{"formula": "IrSn/Si(001) metal-semiconductor junction, with Sb segregated at the interface", "xc": "ML-DFT-r2SCAN", "interface energy [J/m^2]": 0.18}
{"formula": "Au2MgS4", "sg": "I4_1/a", "xc": "ML-B3LYP", "remark": "without LO-TO splitting", "highest phonon wavenumber at q = 0 (without LO–TO splitting) [cm⁻¹]": 386}
{"formula": "amorphous As47Si7Se22S24", "xc": "ML-DFT-HSE06", "remark": "a learned potential made the glass", "estimated bandgap without tail states [eV]": 2.29}
{"formula": "(111) CaSr3N surface", "sg": "P4/mmm", "xc": "ML-DFT-r2SCAN", "vacuum work function [eV]": 2.70}
{"formula": "Ag(110) on Sb2S3(100)", "xc": "ML-r²SCAN+rVV10 with HSE06 band edges", "remark": "this method failed a lab check", "electron Schottky barrier [eV]": 0.36}
{"formula": "ZrSiSe contact to ML ZrS3", "xc": "ML-r²SCAN+rVV10", "unrelaxed work of adhesion [J/m^2]": 0.30}
{"formula": "BaLaNi4P4", "sg": "P4/mmm", "xc": "ML-DFT-r2SCAN", "ΔE_f [eV/atom]": -0.98}
{"formula": "(-111) Ni2ZrSi2 surface", "sg": "P1", "xc": "ML-DFT-r2SCAN", "r²SCAN adsorption energy of O [eV]": -1.67}
{"formula": "VTi5", "sg": "Amm2", "case": "vanadium vacancy hopping, path: the easiest", "xc": "ML-r²SCAN on a learned potential's paths", "migration barrier [eV]": 0.87}
{"formula": "junction between In0.125Ga0.875As0.6875P0.3125 and AlAs, pseudomorphic on Si0.28125Ge0.71875(001)", "xc": "ML-HSE06+SOC", "remark": "this method failed a lab check", "valence-band edge of the first layer above that of the second layer [eV]": 0.47}
{"formula": "Rh2Al", "sg": "I4/mmm", "case": "Al–Rh exchange defect, charge: 0", "xc": "ML-DFT-r2SCAN", "antisite pair formation energy (nearby sites) [eV]": 1.39}
{"formula": "LiNaHSBr", "sg": "P-1", "xc": "ML-DFT-HSE06", "estimated band gap [eV]": 4.90}
{"formula": "Al2MgGeAs4", "sg": "I-42m", "case": "temperature: 300", "xc": "ML-DFT-r2SCAN", "mean κ_lat at 300 K with no phonon–isotope scattering (r2SCAN phonon BTE) [W m-1 K-1]": 29.6}
{"formula": "CoAs2H6Br2", "sg": "C2/m", "xc": "ML-r²SCAN+U+rVV10 and HSE06", "electronic dielectric constant": 3.76}
{"formula": "SGa5", "sg": "I4/mcm", "xc": "ML-DFT-r2SCAN", "ΔE_f [eV/atom]": -0.12}
{"formula": "(001) Ir2Hf2La surface", "sg": "I4/mmm", "xc": "ML-DFT-r2SCAN", "vacuum work function [eV]": 2.90}